Estimates, from a fitted model

# ML-estimated E_g [electronvolts]; ML-estimated melting point [kelvin]; ML-estimated bulk modulus B [GPa]; ML-estimated microhardness [GPa]; ML-estimated volume per atom [Å³/atom]
Ba2Ta3CsO10: 3.62 1884 91 7.5 15.37
Co₂HgI₄: 2.15 673 16.7 1.21 31.6
Y₂Te₃: 1.15 1798 39.1 2.13 33.5
RbBa₂Ag₃S₅: 1.63 1195 38.4 1.29 25.7
Cu₀.₅₉Ga₀.₅₇₅Ge₀.₂₉₄P₀.₁₂₆S₂: 2.39 1184 55 4.31 20.0
HfGeS4: 2.30 1396 43.8 3.42 21.8
Ba₂SmAlCoO₆: 2.64 1960 116 7.8 14.47
Cu2ZnSn0.33Si0.67S4: 2.29 1335 85 3.82 18.77
CaGd₀.₉Pr₀.₁AlO₄: 6.11 2096 156 8.8 11.76
AlB₄Sb₅: 1.29 1278 94 9.2 19.78
TlBiTeS: 0.18 932 35.6 0.61 30.3
Ca₃MgSn₂O₆: 2.87 1485 71 5.6 15.31
KNbTe₂O₇: 3.70 1190 38.3 3.42 16.00
LiGa₀.₆₇In₀.₃₃Te₂: 1.82 935 29.9 1.78 30.0
Sc₀.₉Rh₀.₁NiSb: 0.34 1627 109 6.6 18.34
BiTiTaO₆: 3.18 1624 127 6.0 12.86
Ba9Li6Al4Sn3S24: 3.13 1425 42.2 2.96 24.0
Sr₂NiN₂: 1.13 1568 70 4.96 18.40
Cs₃BiBr₆: 2.94 865 11.4 0.473 42.3
Ag₁.₄Li₀.₆MoO₄: 3.24 967 64 2.50 13.54
Zn₂AgBiS₄: 1.58 1154 53 1.69 22.0
Cs2SnBr2F4: 3.95 771 14.0 0.90 26.3
Al₀.₉₉In₀.₀₁N: 5.91 2724 209 17.5 10.48
NaIn3Bi2Se2: 0.47 726 33.9 0.85 29.0
RuSi0.14Ge0.86: 0.21 1730 184 9.7 14.00
Gd2Ag2As6Se19: 1.36 816 29.8 1.52 25.5
FeCH₂O₄: 3.60 823 54 2.69 9.67
Cd₇SnP₆: 0.92 1079 63 2.79 22.7
Cs0.9Rb0.1Tl0.9Cl3: 2.51 664 16.9 0.77 33.4
Cu(CAs)₂: 2.08 670 25.5 3.74 20.6
CsInTe0.6S1.4O6 [Pnma]: 4.05 1002 30.9 2.76 17.02
GaSBi: 0.95 949 31.9 0.90 25.9